Estimates, from a fitted model

# ML-estimated average atomic volume [Å³/atom]; ML-estimated bulk modulus [GPa]; ML-estimated shear modulus [gigapascals]; ML-estimated formation enthalpy [eV/atom]
Sb$_{3}$Br$_{11}$CO$_{2}$F$_{2}$ | 29.3 10.6 5.4 -0.86
Y2Si17 | 18.17 92 57 -0.15
Ag$_{6}$S$_{2}$O$_{3}$F$_{8}$ | 15.00 29.5 6.5 -1.27
Ca$_{2}$Si$_{5}$Ni$_{2}$ | 16.70 96 58 -0.52
Sr$_{3}$H$_{2}$C$_{10}$N$_{4}$O$_{8}$ (C2/c, monoclinic) | 12.37 36.4 16.1 -1.04
CsHf2TlSe5 | 30.2 29.8 16.8 -1.36
CeVS3 | 19.57 88 41.1 -1.77
La(AlO$_{2}$)$_{3}$ | 11.44 149 80 -3.58